Estimates for ideal, clean interfaces

Calculations on TiRe(111) on a NaTmS2(0001) substrate with ML-predicted r2SCAN+rVV10 (remark: this method failed a lab check: work of separation) yield a work of separation of 1.58 J/m².